Machine-learning estimates, not calculations

Q: What does ML-predicted r2SCAN+rVV10 give for C2/m NbAs2(001) on Fm-3m CdF2(110) (remark: this method failed a lab check: work of separation)?
A: The work per unit area to separate the interface into two free surfaces is 1.97 J m-2.

Q: What does ML-predicted r2SCAN+rVV10 give for C2/m ZnV2O6(201) on R-3m YOF(0001)?
A: The work per unit area to separate the interface into two free surfaces is 0.61 J m-2.

Q: What does ML-predicted r2SCAN+rVV10 give for a RuAl(110)/WSi2(101) (molybdenum disilicide type) stack (remark: this method has passed no lab check, and failed one on pairs that react)?
A: The reversible work per unit area to separate the interface into two free surfaces is 4.03 J m-2.

Task: estimate the ML-predicted r2SCAN+rVV10 result for ErSb(100) [Fm-3m]/MoO3(100) [Pnma] (remark: this method failed a lab check: work of separation).
Answer: work per unit area to separate the interface into two free surfaces 1.1 J m-2

Q: What does ML-predicted r2SCAN+rVV10 give for BaAg5(0001) [P6/mmm]/LaYO3(110) [Pnma] (remark: this method failed a lab check: work of separation)?
A: The work per unit area to separate the interface into two free surfaces is 1.22 J m-2.

Task: estimate the ML-predicted r2SCAN+rVV10 result for Fe3Al(110) [Fm-3m]/Pt2Si(101) [I4/mmm].
Answer: work per unit area to separate the interface into two free surfaces 3.32 J m-2

Task: estimate the ML-predicted r2SCAN+rVV10 result for LaRu2(111) [Fd-3m]/Li2O(111) [Fm-3m] (remark: this method failed a lab check: work of separation).
Answer: work per unit area to separate the interface into two free surfaces 0.96 J m-2

Q: What does ML-predicted r2SCAN+rVV10 give for ZnAs(010) [Pbca]/LaGaO3(100) [Pnma]?
A: The work per unit area to separate the interface into two free surfaces is 1.08 J m-2.

Task: estimate the ML-predicted r2SCAN+rVV10 result for Pt2Ge3(100) [Pnma]/V3B4(112) [Immm].
Answer: work per unit area to separate the interface into two free surfaces 3.07 J m-2

Q: What does ML-predicted r2SCAN+rVV10 give for IrO2(110) [P4_2/mnm]/Na2PtO2(010) [Immm] (remark: this method failed a lab check: work of separation)?
A: The work per unit area to separate the interface into two free surfaces is 1.63 J m-2.

Q: What does ML-predicted r2SCAN+rVV10 give for Nb3Se4(10-10) [P6_3/m]/Ba2ZrS4(001) [I4/mmm] (remark: this method failed a lab check: work of separation)?
A: The work per unit area to separate the interface into two free surfaces is 0.93 J m-2.

Task: estimate the ML-predicted r2SCAN+rVV10 result for CuAu(110) [P4/mmm]/TaSe3(001) [P2_1/m].
Answer: work per unit area to separate the interface into two free surfaces 1.1 J m-2

Q: What does ML-predicted r2SCAN+rVV10 give for Zr(0001) on LiNbO3(11−20) (lithium niobate structure) (remark: this method failed a lab check: a work of adhesion's change between two substrates)?
A: The reversible work per unit area to separate the interface into two free surfaces is 2.89 J m-2.

Q: What does ML-predicted r2SCAN+rVV10 give for Zr2Si(001) [I4/mcm]/Mo3Al2C(100) [P4_132]?
A: The work per unit area to separate the interface into two free surfaces is 4.78 J m-2.

Task: estimate the ML-predicted r2SCAN+rVV10 result for Fm-3m CrN(100) on P63/mmc MgMoN2(10-12).
Answer: work per unit area to separate the interface into two free surfaces 2.04 J m-2

Q: What does ML-predicted r2SCAN+rVV10 give for a Ti(0001)/B-terminated MoB2(0001) (rhombohedral MoB2 type) stack (remark: this method has passed no lab check, and failed one on pairs that react)?
A: The reversible work per unit area to separate the interface into two free surfaces is 7.57 J m-2.